Surrogate-model predictions

| Compound | Symmetry | System | Method | Remark | (+2/+1) defect level above the top of the valence band [eV] |
|---|---|---|---|---|---|
| o-hafnium oxide | No. 29 | (H_i–Li_Hf) defect complex | estimated hybrid DFT (HSE06) | shallow levels aren't counted | 0.5 |